FLaAgIn (F-43m) was studied in ML-r2SCAN, where its lowest plasmon energy equals 10.5 eV. Hf6RhIn5 (Immm) was studied in ML-r2SCAN, where its lowest plasmon energy equals 14.1 eV.